Estimates, from a fitted model

For each compound: ML-estimated E_g [electron-volts]; ML-estimated volume per atom [Å³]; ML-estimated Debye temperature [K]; ML-estimated heat of formation [eV/atom]
SrV2CdO7: 2.75 14.06 351 -2.48
Zn0.15Be2.85P2 [P42/nmc]: 1.66 13.10 694 -0.48
Ba1.9Ca0.1FeSiS5: 1.75 24.4 262 -1.59
Ag2Ti3O7 [P21/m]: 2.72 12.15 379 -2.49
LaAsH5CO7: 5.57 10.98 339 -1.65
RbSc2AgS4: 1.97 22.0 295 -1.71
Dy2O1.99Cu0.01CN2: 4.46 14.09 314 -2.35
KSb(SeS4)2: 2.01 26.4 181 -0.30
SnIBr: 2.87 33.7 123 -0.66
CsTaTe2O7: 3.93 17.32 252 -1.94
GeP2Se6 [R3]: 1.81 26.5 158 -0.20
Ag3K4Se10V2Yb: 0.90 26.7 157 -0.97
N3SiTa: 2.70 11.50 531 -1.17
Cs2PdSe2: 1.57 32.7 147 -1.04
FeCuSnS4: 0.74 19.00 306 -0.55
PdSeO: 1.08 16.62 232 -0.46